Machine-learning estimates, not calculations

According to estimated r2SCAN+rVV10, Cu2O(110)/MnO2(100) has a W_sep of 1.45 J m-2.

At the estimated r2SCAN+rVV10 level, P2/c ScNbO4(010) on Pca21 HfO2(100) shows a W_sep of 2.8 J m-2.

According to estimated r2SCAN+rVV10, the Ce(111)/ZnGa2O4(001) (spinel structure) interface (remark: this method failed a lab check: a work of adhesion's change between two substrates) has a W_sep of 2.05 J m-2.

At the estimated r2SCAN+rVV10 level, LaSe(100)/YGe(111) shows a W_sep of 1.03 J m-2.

According to estimated r2SCAN+rVV10, rhombohedral CuAlO2(01-12)/InGaN2(100) [wurtzite (11-20)] has a W_sep of 1.39 J m-2.

At the estimated r2SCAN+rVV10 level, P4/mbm Nb3Si2(100) on Pnnm Zr2Se(100) shows a W_sep of 2.3 J m-2.

According to estimated r2SCAN+rVV10, Bi(0001)/Hf5Ge3(10-11) has a W_sep of 1.45 J m-2.

At the estimated r2SCAN+rVV10 level, CaSe(100)/BaSnO3(110) shows a W_sep of 0.85 J m-2.

According to estimated r2SCAN+rVV10, SrHg(110)/Ba3SnO(110) has a W_sep of 0.78 J m-2.

At the estimated r2SCAN+rVV10 level, Sb(0001) on Mo-ended Mo3Si(110) (A15 structure) (remark: this method has passed no lab check, and failed one on pairs that react) shows a W_sep of 3.15 J m-2.

At the estimated r2SCAN+rVV10 level, PdHg(110)/YB6(111) shows a W_sep of 1.62 J m-2.

At the estimated r2SCAN+rVV10 level, SrP(10-10)/BiOBr(001) shows a W_sep of 0.62 J m-2.

According to estimated r2SCAN+rVV10, Ti2GaC(0001)/Cu2ZnGeSe4(101) (remark: this method failed a lab check: work of separation) has a W_sep of 3.51 J m-2.

According to estimated r2SCAN+rVV10, HfB2(0001)/Hf(0001) has a W_sep of 8.15 J m-2.

At the estimated r2SCAN+rVV10 level, NdGa2(0001)/ZrNi3(10-10) shows a W_sep of 3.51 J m-2.

At the estimated r2SCAN+rVV10 level, NdZn(100)/BaO2(001) (remark: this method failed a lab check: work of separation) shows a W_sep of 5.34 J m-2.